The numbers that follow are not calculations or measurements: all are machine-learned estimates of what the specified method would give. Some random noise has been added.

For an interface holding C at a coverage of 0.55 ML between Ti(0001) and WC-ended ζ-Fe2N-type W2C(110) (remark: this method has passed no lab check, and failed one on pairs that react), ML-r2SCAN+rVV10 gives the interfacial work of separation (both surfaces relaxed, impurity retained by the one that binds it more strongly) as about 7.2 J/m².
Estimated relaxed separation work for Al(111)/LiF(001) (rock salt structure) with 3.5 atoms of S per square nanometre between film and substrate (remark: not checked against measurements) (ML-r2SCAN): about 0.09 J/m².
Note on the Sb(0001)/Al2O3(100) (β-gallia structure) interface after the addition of an amount of Cl equivalent to 0.33 ML (remark: not checked against measurements): relaxed work of separation (impurity left on the energetically preferred surface) with ML-r2SCAN is about 0.01 J/m².
For the V(110)-on-MgAl2O4(001) (spinel structure) interface carrying B at an areal density of 10.0 nm^-2 (remark: this method failed a lab check: a work of adhesion's change between two substrates), we find the ML-r2SCAN+rVV10 relaxed adhesion energy (work per area to split the interface, minimized over which surface keeps the impurity) to be about 0.57 J/m².
